Learned estimates of DFT results for materials that may not exist

Calculations on AcMn2Si2 (space group I4/mmm) with ML-DFT-r2SCAN yield a mean linear CTE at 300 K of 11 ppm/K. With ML-DFT-r2SCAN, we obtain for Ga4C3 (space group R-3m) a mean linear CTE at 300 K of 7 ppm/K. Calculations on VFe4 (space group I4/m) with ML-r2SCAN, quasi-harmonic to first order yield a r²SCAN orientation-averaged coefficient of linear thermal expansion at 300 K of 10 ppm/K. With ML-r2SCAN, quasi-harmonic to first order, we obtain for ScHf3N5 (space group R-3m) a r²SCAN orientation-averaged coefficient of linear thermal expansion at 300 K of 7 ppm/K.